AgAlSiTe₄ (Pm) / ML-r2SCAN and r2SCAN+rVV10 / ε_inf: 8.5